Sr2Au3Sn4Ag [P-4m2] by ML-r²SCAN => interband ε_2 at 1 eV 24.9
Sc3PdB [Cmcm] by ML-r²SCAN => interband ε_2 at 1 eV 31.9